These calculated values have been blurred a little, so none is exact

crystal  case  functional  complex binding energy (neutral pair from neutral constituents, positive if bound) [eV]
cubic yttrium(III) oxide  complex formed by the hydrogen interstitial and the hydrogen interstitial (H_{i}–H_{i})  approximate HSE  3.63